Surrogate-model predictions for known or invented materials:

| Crystal | Symmetry | System | Theory | Remark | Result |
|---|---|---|---|---|---|
| Lu2Nb3Al | P63/mmc | - | ML-r²SCAN | - | heat of formation -0.12 eV/atom |
| ScAuSrS₃ | Aem2, no. 39 | - | ML-r²SCAN | - | estimated band gap Eg 0.93 eV |
| Ca4AuSb3 | P212121 | (010) surface | ML-r²SCAN | - | surface energy 0.65 J/m^2 |
| amorphous Fe60Zr17P23 | - | - | ML-r²SCAN | a learned potential made the glass | material density 6.84 g/cm3 |
| fcc cobalt metal | - | single neodymium impurity atom | ML-r²SCAN | - | dissolution energy from the elemental solute 2.88 eV |
| CaMg14Bi | Amm2 | - | ML-r²SCAN | - | estimated band gap Eg 0.00 eV |
| AlInCu₂Te₄ | I4̄, no. 82 | - | ML-HSE | - | estimated band gap Eg 1.56 eV |
| GaCu₃O₃ | Immm, no. 71 | - | ML-r²SCAN | - | average electron effective mass 0.63 mₑ |
| CdCe₂SrO₆ | P1̄, no. 2 | - | ML-r²SCAN | - | valence-band hole effective mass 3.02 mₑ |
| aluminium nitride | P4₂/mnm, no. 136 | Mg on the Al site (Mg_Al) | ML-r2SCAN with HSE06 band edges | further charges may be stable | acceptor ionization energy (0/−) 1.09 eV |
| B₆P(101̄1) [R3̄m]/BN(100) [F4̄3m] junction | - | - | ML-r2SCAN+rVV10 with HSE06 band edges | - | Ev(film) - Ev(substrate) 0.96 eV |
| non-crystalline C₅₁Ti₄₄N₅ (ρ = 2.720 g/cm³) | - | - | ML-r2SCAN+rVV10 | a learned potential made the glass | energy of formation ΔEf -0.36 eV/atom |
| AgNa₅P₂ | Pmn2₁, no. 31 | at 300 K | ML-r2SCAN+rVV10 | - | lattice thermal conductivity κl in the absence of isotopic disorder 1.05 W/(m·K) |
| Zr8O3As | P2/m | (100) surface | ML-r²SCAN | - | vacuum work function 3.76 eV |
| NiSrCaS₃ | P4/nmm, no. 129 | - | ML-r2SCAN+rVV10 | - | K0 63 GPa |
| C₈H₁₆B₂CaN₄ | Ccce, no. 68 | - | ML-r2SCAN+rVV10 | - | heat of formation -0.22 eV/atom |